A fitted model's guesses for materials that may not exist

In5Ga2As7 (P31, #144), temperature: 300 / ML-DFT-r2SCAN / isotope-pure κ_ph at T = 300 K, averaged over directions (BTE, r2SCAN) 12.4 W/m-K
AlAsTe3 (I422, #97), at 300 K / ML-r2SCAN+rVV10 / κ_lat without phonon-isotope scattering 1.21 W/m-K
GeSe (Cmc21, #36) / ML-r2SCAN+rVV10 / isotope-pure κ_ph at T = 300 K, averaged over directions (BTE, r2SCAN) 5.4 W/m-K
Y9Ga5S21 (R3, #146) / ML-DFT-r2SCAN / isotope-pure κ_ph at T = 300 K, averaged over directions (BTE, r2SCAN) 0.74 W/m-K
GaInTe3 (Cc, #9) / ML-r2SCAN+rVV10 / isotope-pure κ_ph at T = 300 K, averaged over directions (BTE, r2SCAN) 2.23 W/m-K
Ba2Ag2ZrSe5 (C2/m, #12), at 300 K / ML-r2SCAN+rVV10 / κ_lat without phonon-isotope scattering 0.80 W/m-K
SrAlOSb (I-4m2, #119), at 300 K / ML-DFT-r2SCAN / κ_lat without phonon-isotope scattering 4.4 W/m-K
Be2Al3BS8 (P1), at 300 K / ML-DFT-r2SCAN / κ_lat without phonon-isotope scattering 16.8 W/m-K